Estimates, from a fitted model

ML-estimated direct gap E_g^d [eV]
Ba2InAgSe4: 2.05
Tl3TaSe4 (thallium tantalum selenide): 2.23
Lu0.85Ho0.15N: 1.43
KSrErSe3 (Cmcm): 3.37
Si3O7: 7.78
Cu1.656Ag0.144S: 1.48
HoBrO: 5.79
CsMoPS6: 2.31